Estimates, from a fitted model

ML-estimated static permittivity
Tl0.05Li0.95Cl: 13.7
GdTiTaS6: 39.9
Pb0.525Sr0.475Zr0.1Ti0.9O3: 395
Al0.54Sc0.46N (No. 186): 19.8
DyMg2O5: 10.8
Lu3NbBr14: 6.5
Fe6Co7Ge3O24: 14.3
K(BiS2)2: 37.3
I2CuH18O9: 4.94
PtSrO2: 13.8
GdPS2O8: 8.0
P42/mnm Sc2TeO6: 16.6
Gd6Ti3Mg3Pb2O20: 58
LiPbClO (No. 129): 20.9
Se0.97Te0.03: 12.6
Lu2SnO5: 11.8
MnCl3: 5.7
CoO6TeW: 14.3
CsInMo2O8: 7.1
CuI0.92F0.08: 6.9
Bi0.16Y0.84VO4: 14.4
SiTePbO6: 19.9
FeCrF6: 7.0
Ca4ErLa3O10: 23.9